Estimated by a model fitted to DFT

When Be on the Hf site paired with Br on the O site in monoclinic HfO2 [P21/c] is calculated with ML-predicted HSE06 (remark: shallow levels aren't counted), the transition level below conduction band (+3/+1) is 4.79 eV.